Approximate values from a learned model

ML-r2SCAN+rVV10 run on rhombohedral Bi6Tl (#148) finished: G = 10.8 GPa